Surrogate-model predictions

{"compound": "cubic Sc2O3", "system": "Cd–Nb complex (Cd(Sc)–Nb(Sc))", "method": "surrogate hybrid DFT (HSE06)", "remark": "shallow levels aren't counted", "donor level (+/0) above E_v [eV]": 4.03}
{"compound": "4H-SiC", "system": "Ni–O complex (Ni(i)–O(i))", "method": "surrogate hybrid DFT (HSE06)", "complex binding energy (Ni(i)^{0} + O(i)^{0} -> (Ni(i)-O(i))^{0}, positive = bound) [eV]": 1.17}
{"compound": "monoclinic HfO2", "system": "N–Te complex (N(O)–Te(O))", "method": "estimated hybrid DFT (HSE06)", "complex binding energy (N(O)^{-} + Te(O)^{0} -> (N(O)-Te(O))^{-}, positive = bound) [eV]": 0.28}
{"compound": "diamond cubic Si", "space_group": "Fd-3m", "system": "Pd on Si's site next to interstitial Co", "method": "ML-predicted hybrid DFT (HSE06)", "remark": "shallow levels aren't counted", "donor level (+/0) above E_v [eV]": 0.48}
{"compound": "beta-Ga2O3", "space_group": "C2/m", "system": "Al–F complex (Al(Ga)–F(i))", "method": "ML-hybrid DFT (HSE06)", "remark": "shallow levels aren't counted", "donor level (+/0) above E_v [eV]": 0.58}
{"compound": "wurtzite AlN", "space_group": "P63mc", "system": "Mg on Al's site next to Na on Al's site", "method": "surrogate hybrid DFT (HSE06)", "remark": "shallow levels aren't counted", "triple acceptor level (2-/3-) below E_c [eV]": 3.02}
{"compound": "cubic GaAs", "system": "Cu–N complex (Cu(Ga)–N(i))", "method": "ML-hybrid DFT (HSE06)", "complex binding energy (Cu(Ga)^{-} + N(i)^{+} -> (Cu(Ga)-N(i))^{0}, positive = bound) [eV]": 0.86}
{"compound": "Si2N2O", "space_group": "Cmc21", "system": "Sn on Si's site next to W on Si's site", "method": "ML-hybrid DFT (HSE06)", "complex binding energy (Sn(Si)^{2-} + W(Si)^{0} -> (Sn(Si)-W(Si))^{2-}, positive = bound) [eV]": 0.52}
{"compound": "α-Al2O3", "space_group": "R-3c", "system": "Y on Al's site next to interstitial Cr", "method": "ML-predicted hybrid DFT (HSE06)", "complex binding energy (E_F at midgap, positive = bound) [eV]": 0.26}
{"compound": "monoclinic ZrO2", "space_group": "P2_1/c", "system": "I–Y complex (I(O)–Y(Zr))", "method": "surrogate hybrid DFT (HSE06)", "complex binding energy (E_F at the CBM, positive = bound) [eV]": 0.3}
{"compound": "α-quartz GeO2", "system": "vacancy–Cr complex (V(O)–Cr(i))", "method": "ML-predicted hybrid DFT (HSE06)", "remark": "shallow levels aren't counted", "donor level (+/0) above E_v [eV]": 4.23}
{"compound": "HfZrO4", "space_group": "Pc", "system": "Ca on Zr's site next to Ti on Zr's site, an ordered alloy", "method": "ML-predicted hybrid DFT (HSE06)", "remark": "shallow levels aren't counted", "donor level (+/0) above E_v [eV]": 0.57}
{"compound": "zincite (zinc monoxide)", "system": "K-on-Zn substitution paired with a Sc-on-Zn substitution", "method": "estimated hybrid DFT (HSE06)", "complex binding energy (K(Zn)^{-} + Sc(Zn)^{+} -> (K(Zn)-Sc(Zn))^{0}, positive = bound) [eV]": 0.53}
{"compound": "ZB InP", "system": "Li–Mn complex (Li(i)–Mn(i))", "method": "ML-estimated hybrid DFT (HSE06)", "remark": "shallow levels aren't counted", "double donor level (2+/+) above E_v [eV]": 0.74}